Calculated results with some random noise added

When the 0 state of interstitially diffusing Mo in GaP (zinc-blende) is calculated with approximate r2SCAN (remark: If the spin changes on the way, to 4 unpaired electrons, the barrier in r2SCAN could be as low as 1.72 eV; If the spin changes on the way, to 4 unpaired electrons, the barrier in HSE06 could be as low as 1.74 eV; If the spin changes on the way, to 2 unpaired electrons, the barrier in r2SCAN in the smaller cell could be as low as 2.10 eV), the migration barrier (in all three dimensions) is 2.5 eV.